Estimated by a model fitted to DFT

wurtzite ZnO [P63mc], In on Zn's site next to interstitial O / surrogate HSE / association energy for (In_{Zn}-O_{i})^• formed from In_{Zn}^• + O_{i}^× (positive means attraction): -0.09 eV
hexagonal La2O3 [No. 164], Nb–Y defect pair (Nb_{La}–Y_{La}) / estimated HSE / association energy for (Nb_{La}-Y_{La})′′ formed from Nb_{La}′′ + Y_{La}^× (positive means attraction): 0.19 eV
2H-WSe2, Ti–Ni defect pair (Ti_{W}–Ni_{i}) / ML-predicted HSE / association energy for (Ti_{W}-Ni_{i})^× formed from Ti_{W}′ + Ni_{i}^• (positive means attraction): 0.79 eV
diamond cubic Si [Fd-3m], Pt on Si's site next to interstitial Si / ML-HSE (remark: shallow levels aren't counted) / ε(+/0) − Ev: 0.42 eV